Estimated by a model fitted to DFT

Within ML-DFT-HSE06, a Sn–Lu defect pair (Sn_{Hf}–Lu_{Hf}) in baddeleyite-type HfO₂ is found to have a binding energy for Lu_{Hf}′ + Sn_{Hf}× → (Lu_{Hf}–Sn_{Hf})′ (positive if bound) of 0.06 eV. Within ML-predicted DFT-HSE06, a N–Cl defect pair (N_{C}–Cl_{Si}) in 4H-CSi in P6₃mc is found to have a binding energy for Cl_{Si}• + N_{C}• → (Cl_{Si}–N_{C})•• (positive if bound) of 0.6 eV.